Formula	Symmetry	Case	Theory	Remark	Result
Ta4AgC3	P63/mmc	(10-10) surface	an ML model of the study of adsorption in HSE06 (starting from r2SCAN+rVV10's structures)	-	HSE06 ΔE_ads(O) -2.0 eV
InO8P2Sc	P4/ncc	-	ML-DFT (r2SCAN)	-	modulus of rigidity (G) 69 GPa
elemental manganese	P4132	isolated Zn solute atom	ML-DFT (r2SCAN)	-	solution energy referenced to the solute's elemental chemical potential -0.2 eV
α-Al (110)/cubic InSb (110)	-	-	ML-r2SCAN+rVV10	this method failed a lab check	W_sep 0.9 J/m²
ScB12 deposited on ZnO (10-10)	-	-	ML-DFT (r2SCAN)	-	interface energy E_int -0.1 J/m²
CrHf2Ru3	R-3m	-	ML-DFT (r2SCAN)	-	predicted VBM–CBM gap 0.0 eV
F6KRbSn	P-31c	-	ML-DFT (r2SCAN)	-	formation energy per atom -3.0 eV/atom
BiInLi4O6	C2	-	ML-DFT (r2SCAN)	-	isotropic average of the lattice thermal conductivity tensor at 300 K without isotopic disorder (phonon Boltzmann equation, r2SCAN meta-GGA) 2.3 W m⁻¹ K⁻¹
AsBrCa3I2	Pm	for T = 300 K	ML-r2SCAN+rVV10	-	lattice thermal conductivity κl in the absence of isotopic disorder 1.3 W m⁻¹ K⁻¹
Al0.56La0.44O0.6N0.6 glass	-	-	ML-DFT (r2SCAN)	a learned potential made the glass	low-frequency dielectric constant 19
N3PTi4	P63/mmc	-	ML-hybrid DFT (HSE06)	-	predicted VBM–CBM gap 0.0 eV
WNi4 deposited on 6H-SiC (000-1)	-	-	ML-r2SCAN with HSE06 band edges	this method failed a lab check	Schottky barrier Φn 1.1 eV